Estimates, from a fitted model

# ML-estimated Debye temperature [K]; ML-estimated atomic volume Ω [Å³]; ML-estimated incompressibility [GPa]
Gd1.9Nd0.1Zr2O7, 507, 13.5, 163
Al2TeS6, 261, 23, 25.9
AsNiSTb (P4/nmm), 306, 17.5, 102
LaCu0.97Sb1.94Bi0.06 (P4/nmm), 230, 25, 72
Lu0.7Sc0.3MnSi, 365, 17.1, 111
ZrFe0.2Os0.8P, 363, 15.1, 211
Cs2RbMn2F7, 294, 18.0, 49.4
Sr2CuMn2V2O2 (I4/mmm), 318, 16.0, 83
Ca2.5Er1.5Bi3, 187, 31, 45.3
PdPt2Se2O4, 242, 15.0, 71
Ti0.94W0.06C, 876, 10.5, 249
Nb1.2Mn1.8, 399, 14.1, 165
Hf4.6Tb0.4Sn4, 272, 22, 116
Cu(BiS2)2, 195, 23, 46.5
NdAgGe (P-62m), 298, 22, 85
TiMnVBr3, 203, 22, 32.2